Crystal & Symmetry & Theory & Volume [A^3/atom] \\
\hline
Cd3(ScO3)2 & R-3c & ML-r²SCAN & 13 \\
cubic Cs$_{2}$I$_{6}$Th & Fm$\bar{3}$m & ML-r2SCAN+rVV10 & 48 \\